# Machine-learning estimates for known or invented materials

We ran ML-r2SCAN+rVV10 on the NaInSe2(10-11)/TiO2(110) (P42/mnm) interface and found that its interface dipole is -0.50 eV. When the DyH2(110)/Cs2TeBr6(100) interface is calculated with ML-r2SCAN+rVV10, the interface dipole is -1.76 eV.